Surrogate-model predictions

* α-Al2O3, complex of a Te_O substitution and an extra, interstitial chromium atom: estimated HSE06 (remark: shallow levels aren't counted) energy of the +3/+2 transition above the valence band top 1.75 eV
* polar orthorhombic HfO2 in Pca21, one Mn atom in an interstitial position as a nearest neighbour of the O vacancy: estimated HSE06 (remark: shallow levels aren't counted) -1/-2 level relative to the VBM 5.33 eV